Learned estimates of DFT results (not calculations)

compound & symmetry & functional & remark & result \\
\hline
BaSr4Ag & P21/m & ML-r²SCAN & - & resistivity ρ at 300 K 63 uOhm cm \\
ScAs on a 6H-SiC(0001) substrate & - & ML-r2SCAN with HSE06 band edges & this method failed a lab check & E$_c$ − E$_F$ at the interface 1.25 eV \\